Machine-learning estimates, not calculations

compound; symmetry; case; functional; result
zinc-blende GaAs; F-43m; one Te atom in place of a host As atom as a nearest neighbour of substitutional I on the As site; estimated HSE06; binding energy of the complex formed via I_As(0) + Te_As(+1) → I_As–Te_As(+1) -0.01 eV
h-BN; P63/mmc; single B vacancy and one Mg atom in place of a host B atom on neighbouring sites; ML-predicted HSE06; complex binding energy, Mg_B(0) + v_B(0) → Mg_B–v_B(0) 3.91 eV
corundum (Al2O3); -; Li at an interstitial site next to the O monovacancy; estimated HSE06; binding energy of the complex formed via v_O(0) + Li_i(-1) → v_O–Li_i(-1) 2.55 eV
ceria (CeO2); Fm-3m; Li_Ce-O_Ce complex; surrogate HSE06; binding energy (positive if they attract) (Li_Ce(-3) + O_Ce(-2) → Li_Ce–O_Ce(-5)) -0.01 eV